# Neural-network predictions for real and hypothetical materials (not calculations)

| formula | functional | remark | tensile modulus [GPa] |
|---|---|---|---|
| Co–Cr–Mg–B metallic glass (47 at.% Co, 22 at.% Cr, 9 at.% Mg and 22 at.% B) | ML-r2SCAN | a learned potential made the glass; the modulus is about 15% above a fully relaxed glass's | 153 |
| amorphous C74P22B4 | ML-r2SCAN | a learned potential made the glass; the modulus is about 15% above a fully relaxed glass's | 160 |
| a-Ta–Zn–N (68 at.% Ta, 25 at.% Zn and 7 at.% N) | ML-r2SCAN | a learned potential made the glass; the modulus is about 15% above a fully relaxed glass's | 152 |
| Co–Zr–Fe–B metallic glass (54 at.% Co, 21 at.% Zr, 19 at.% Fe and 6 at.% B) | ML-r2SCAN | a learned potential made the glass; the modulus is about 15% above a fully relaxed glass's | 130 |